# Values estimated by a neural network for real and hypothetical materials (not first-principles results)

| compound | functional | remark | electron barrier [eV] |
|---|---|---|---|
| Pt3In on CdZnTe2(001) | ML-r2SCAN with HSE06 band edges | this method failed a lab check | 0.7 |
| Zr6FeAl2 on top of c-BN(110) | ML-r2SCAN with HSE06 band edges | this method failed a lab check | 3.0 |
| TiAl on top of diamond(110) | ML-r2SCAN with HSE06 band edges | this method failed a lab check | 4.4 |
| Pt3Pb on top of CdTe(001) | ML-r2SCAN with HSE06 band edges | this method failed a lab check | 0.4 |
| Au3Cu on top of Si(100), with F segregation | ML-r2SCAN with HSE06 band edges | this method failed a lab check | 0.6 |
| Ni2B on top of 3C-SiC(110) | ML-r2SCAN with HSE06 band edges | this method failed a lab check | 0.6 |
| RuGa on top of 4H-SiC(0001) | ML-r2SCAN with HSE06 band edges | this method failed a lab check | 1.4 |
| Mg2Er on top of Si(100) | ML-r2SCAN with HSE06 band edges | this method failed a lab check; 4f levels left out | 0.1 |